Output of a DFT surrogate for real and hypothetical materials (not simulated directly)

ML-DD-RSH-CAM run on HgCd3Zn2Te2Se4 (P-4m2, tetragonal), selenium vacancy (remark: further charges may be stable) finished: transition level above valence band (+1/0) = 0.79 eV
ML-HSE06 run on PdSeO3 (C2/m, monoclinic), interstitial hydrogen (remark: further charges may be stable) finished: transition level above valence band (+1/0) = 1.46 eV
ML-r2SCAN with HSE06 band edges run on Hf3Pt2CuInGe2 (P1, triclinic), germanium vacancy (remark: further charges may be stable) finished: transition level above valence band (+1/0) = 0.34 eV
ML-DD-RSH-CAM run on Y3Nb3AlSbO16 (R-3, rhombohedral), aluminum-on-antimony antisite (remark: further charges may be stable) finished: transition level above valence band (+1/0) = 1.83 eV
ML-HSE06 run on Na3PO4 (I-43m, cubic), phosphorus-on-sodium antisite (remark: further charges may be stable) finished: transition level above valence band (+1/0) = 3.77 eV
ML-HSE06 run on AgCu2PSe4 (I-42m, tetragonal), substitutional magnesium on the copper site (remark: further charges may be stable) finished: transition level above valence band (+1/0) = 1.26 eV
ML-r2SCAN with HSE06 band edges run on Na2CO3 (C2/c, monoclinic), substitutional nitrogen on the oxygen site (remark: further charges may be stable) finished: transition level above valence band (+1/0) = 0.17 eV
ML-HSE06 run on BaPd2S4 (P21/m, monoclinic), substitutional selenium on the sulfur site (remark: further charges may be stable) finished: transition level above valence band (+1/0) = 0.12 eV
ML-r2SCAN with HSE06 band edges run on MoO2F2 (P-3), F vacancy (remark: further charges may be stable) finished: transition level above valence band (+1/0) = 3.19 eV
ML-DD-RSH-CAM run on CdS (P63mc, hexagonal), substitutional hafnium on the cadmium site (remark: further charges may be stable) finished: transition level above valence band (+1/0) = 2.72 eV
ML-HSE06 run on ordered Cd0.25Mg0.75Te (Pmn21, orthorhombic), substitutional manganese on the magnesium site (remark: further charges may be stable) finished: transition level above valence band (+1/0) = 0.01 eV
ML-HSE06 run on CsHgSb (Cmcm, orthorhombic), mercury-on-antimony antisite (remark: further charges may be stable) finished: transition level above valence band (+1/0) = 0.34 eV